| Compound | Space group | Functional | dE_g/dP [meV/GPa] |
|---|---|---|---|
| CrCd3In6ClO13 | Cm, #8 | ML-r²SCAN | 14 |